* amorphous Ge32Si20Te35S13: ML-r2SCAN+rVV10 (remark: a learned potential made the glass) E-modulus 30.8 GPa
* La₂C₂Se (space group C2/c): ML-DFT-r2SCAN shear elastic modulus 32.8 GPa
* amorphous La₂O₃–HfO₂–Y₂O₃ (84 mol% La₂O₃, 11.3 mol% HfO₂, 4.7 mol% Y₂O₃): ML-r2SCAN+rVV10 (remark: a learned potential made the glass) E-modulus 81 GPa
* VIr₃(100) deposited on Hf₅Si₃(10-11): ML-r2SCAN+rVV10 (remark: this method failed a lab check) interfacial work of separation 5.37 J/m2
* LaH2 on Si(110), with segregated Ir: ML-DFT-r2SCAN interface energy -0.23 J/m2
* Ca2Nd2FeNb3O14 (space group P-1): ML-r2SCAN+U hole eff. mass 6.0 m₀
* bilayer of CrSe₂: ML-r2SCAN+rVV10 (remark: this method failed a lab check) work of adhesion 0.441 J/m2
* amorphous In₇As₁₅Te₂₉Se₄₉ (at.%): ML-r2SCAN with HSE06's shift (remark: a learned potential made the glass; this method failed a lab check) predicted Tauc gap energy ET 0.95 eV
* YInSe₃(102) (space group Pnma), from the bulk band edges: ML-DFT-HSE06 VBM depth below vacuum 6.25 eV
* amorphous Zr61N39 oxynitride with 20% N: ML-r2SCAN with HSE06's shift (remark: a learned potential made the glass; this method failed a lab check) predicted Tauc gap energy ET 3.50 eV
* LiNbO₃(011) (space group Pnma): ML-DFT-r2SCAN specific surface energy 0.78 J/m2
* PbHfₓGe₁₋ₓO₃ (x = 0.5)–Ca₀.₅Pb₀.₅Sn₀.₅Ti₀.₅O₃ heterointerface on SrTiO₃(001): an ML model of a dielectric-dependent hybrid + spin-orbit coupling (remark: this method failed a lab check) valence band offset Ev(PbHf₀.₅Ge₀.₅O₃) − Ev(Ca₀.₅Pb₀.₅Sn₀.₅Ti₀.₅O₃) -0.38 eV
* PtTi₃O₈ (space group P-1): ML-DFT-r2SCAN ε(0) 43.2
* TmAcSc₂O₆ (space group Pmc2₁): ML-DFT-r2SCAN electron effective mass 1.86 m₀
* Cd₂SnSiP₄ (space group I-4), Cu atom occupying a Si lattice site (CuSi): an ML model of the study of a defect (r2SCAN, against HSE06's band edges) (remark: further charges may be stable) defect formation energy (DFE) with EF at the center of the band gap, under defect-favoring growth conditions 1.82 eV
* Zr₅Ge₃(10-10) deposited on actinium(111): ML-r2SCAN+rVV10 (remark: this method failed a lab check) interfacial work of separation 2.33 J/m2
* Ru₂SnTe (space group Pmn2₁): ML-DFT-r2SCAN resistivity ρ at 300 K 59 uOhm cm
* CsAcCoO₄ (space group P2₁/m): ML-DFT-HSE06 predicted electronic band gap 3.18 eV
* AuGaBi3 (space group Ima2), (312) surface: ML-RPBE ΔE_O (RPBE) 0.58 eV
* C₆H₁₈I₆N₂Hf (space group P2₁/c): ML-r2SCAN+rVV10 hole eff. mass 2.66 m₀
* K₂TeS₂ (space group Cmc2₁): ML-r2SCAN+rVV10 hole eff. mass 1.43 m₀
* dicalcium nitride/MoSi₂N₄ monolayer contact: ML-r2SCAN+rVV10 ideal work of separation (unrelaxed) 0.88 J/m2
* Ge₄H₁₂N₂O₁₃Si₆ (space group C2/c): ML-r2SCAN+rVV10 hole eff. mass 6.8 m₀
* K₂NpI₄Cl₂ (space group C2/m): ML-r2SCAN+U electron effective mass 15.9 m₀